# Neural-network predictions for known or invented materials

compound & space group & system & functional & remark & result \\
\hline
amorphous SiO2/HfO2 with an oxide layer of 75% Al and 25% B & - & - & ML-r²SCAN & a learned potential made the glass; this method failed a lab check; the HfO2 is largely crystalline & threshold shift 0.136 V \\
Pb (001)/α-cristobalite-type SiO₂ (111) & - & - & ML-r2SCAN+rVV10 with HSE06 band edges & - & electron barrier 4.65 eV \\
Cu2PdTe3 & Imm2 & (112) surface & ML-r²SCAN & - & surface energy 0.41 J/m2 \\
In₀.₃₁₂₅Al₀.₆₈₇₅As₀.₆₈₇₅Sb₀.₃₁₂₅–In₀.₈₁₂₅Al₀.₁₈₇₅As₀.₅₆₂₅P₀.₄₃₇₅ heterointerface, pseudomorphic on In₀.₆₂₅Al₀.₃₇₅As(001) & - & - & ML-HSE06 with spin–orbit coupling & this method failed a lab check & electron barrier from the first layer into the second -0.58 eV \\
Y₂HfS₅ & No. 63 & - & ML-r2SCAN+rVV10 & - & electron effective mass 0.93 m_e \\
amorphous Pb–Bi–O (27.3 at.% Pb, 18.2 at.% Bi and 54.5 at.% O) & - & - & ML-r2SCAN with HSE06's shift & a learned potential made the glass; this method failed a lab check & estimated Tauc gap 2.74 eV \\
amorphous AsSbSe (atomic ratio As:Sb:Se = 39:21:40) & - & - & ML-r2SCAN+D3 & a learned potential made the glass & formation energy -0.02 eV/atom \\
AgAlP₂Se₆ (2L) & - & - & ML-r2SCAN+rVV10 & this method failed a lab check & work of separation 0.257 J/m² \\
amorphous Si–Ba–Al–O–N (30.2 at.% Si, 4.7 at.% Ba, 4.3 at.% Al, 39.5 at.% O and 21.3 at.% N) & - & - & ML-r²SCAN & a learned potential made the glass & static dielectric constant 7.48 \\
LiBa2B5O10 & P21/m & (10-3) surface & ML-r²SCAN & - & surface energy 0.64 J/m2 \\
CuHg₉O₁₀ & No. 2 & (120) surface & ML-r2SCAN+U & - & ionization potential 5.70 eV \\
TaB contact to ZnS (001) & - & - & ML-r2SCAN with HSE06 band edges & this method failed a lab check & electron barrier 1.08 eV \\
ThFe₂B₂ & No. 180 & - & ML-r²SCAN & - & mean linear thermal expansion at 300 K 7.1 ppm/K \\
amorphous Ta–Al–Zr–Ti–O (12.5 at.% Ta, 10.2 at.% Al, 6.9 at.% Zr, 3.3 at.% Ti and 67.1 at.% O) & - & - & ML-r²SCAN & a learned potential made the glass & static dielectric constant 16.7 \\
AlAs₀.₁₂₅Sb₀.₈₇₅–InP₀.₅Sb₀.₅ heterointerface, pseudomorphic on InP₀.₅Sb₀.₅(110) & - & - & ML-HSE06 with spin–orbit coupling & this method failed a lab check & electron barrier from the first layer into the second -0.95 eV \\
In₀.₀₆₂₅Ga₀.₉₃₇₅Sb–Al₀.₆₈₇₅Ga₀.₃₁₂₅Sb heterointerface, pseudomorphic on InAs(110) & - & - & ML-HSE06 with spin–orbit coupling & this method failed a lab check & hole barrier from the first layer into the second 0.32 eV \\